Estimated by a model fitted to DFT

## cubic CuAu3 (110)/tetragonal Ti5Se4 (100) interface
ML-r²SCAN+rVV10 results
work of separation (WoS): 1.57 J/m²

## cubic MnS (100)/tetragonal BiOI (001) interface
ML-r²SCAN+rVV10 results
work of separation (WoS): 0.3 J/m²